# Estimates from a network trained on simulations (not calculations)

1. ZrTa2C2 (11-20) surface [R-3m, rhombohedral]: ML-r2SCAN meta-GGA adsorption energy of H by r2SCAN -1.34 eV
2. SrRhPdGe2 [I-4m2], (101) surface: ML-RPBE adsorption energy of CH3 by RPBE 0.80 eV
3. AuSbPd (100) surface [C2/m, monoclinic]: an ML model of the study of adsorption in HSE06+D4 (starting from r²SCAN+rVV10's structures) adsorption energy of H by HSE06+D4 0.12 eV
4. NiGa4N5 (001) surface [P-4m2, tetragonal]: ML-RPBE adsorption energy of H by RPBE -0.98 eV
5. W2CoPt8 (11-1) surface [C2/m, monoclinic]: ML-RPBE adsorption energy of OH by RPBE -0.31 eV
6. La2NiPt (100) surface [P21/m, monoclinic]: an ML model of the study of adsorption in HSE06 (starting from r²SCAN+rVV10's structures) adsorption energy of CO by HSE06 -2.00 eV
7. HoNi4In (100) surface [F-43m, cubic]: ML-RPBE adsorption energy of N by RPBE -0.01 eV
8. YScBe7 (0001) surface [R-3m, rhombohedral]: ML-r2SCAN meta-GGA adsorption energy of N by r2SCAN -2.55 eV
9. Cd2P (210) surface [Pnma, orthorhombic]: ML-RPBE adsorption energy of N by RPBE 1.04 eV
10. SmYS3 (10-11) surface [R3m, rhombohedral]: ML-RPBE adsorption energy of OOH by RPBE 3.52 eV
11. Gd2O2(O2) [C2/m, monoclinic], (001) slab: an ML model of the study of adsorption in HSE06 (starting from r²SCAN's structures) adsorption energy of F by HSE06 1.27 eV
12. Mn3Pd6Ge [C2/m], (131) surface: ML-RPBE adsorption energy of H by RPBE -0.31 eV
13. NiSn [P-1], (001) surface: ML-RPBE adsorption energy of H by RPBE -0.25 eV
14. CuAgSi2 (110) surface [Pmc21, orthorhombic]: an ML model of the study of adsorption in HSE06+D4 (starting from r²SCAN's structures) adsorption energy of OH by HSE06+D4 -0.93 eV
15. Pd3Cu21Ag2Au10 [P4/mmm], (001) surface: ML-RPBE adsorption energy of O by RPBE 2.25 eV
16. In2Ti2O7 [P41212], (001) surface: ML-r2SCAN meta-GGA adsorption energy of CH3 by r2SCAN 0.67 eV